Surrogate-model predictions for real and hypothetical materials

ML-r²SCAN run on Ba3Si2As4 (space group C2/c) finished: ε_elec from r2SCAN = 9
ML-HSE run on LiTbP2O7 (space group C2, No. 5) finished: ion-clamped dielectric constant = 2.6
ML-HSE run on PH13C12N7O2 (space group P4122, No. 91) finished: ion-clamped dielectric constant = 2.7
ML-r²SCAN run on C12H6N4 (space group Cmmm, No. 65) finished: ε_elec from r2SCAN = 3.2
ML-r²SCAN run on Ac2Er2GeN8O20 (space group P312, No. 149) finished: ε_elec from r2SCAN = 2.9
ML-HSE run on La5Si3O12 (space group Cc) finished: ion-clamped dielectric constant = 4.1
ML-r²SCAN run on LiGaGeSe4 (space group I-4, No. 82) finished: ε_elec from r2SCAN = 6.0
ML-HSE run on C11H13N2O2PS (space group P-3m1) finished: ion-clamped dielectric constant = 2.8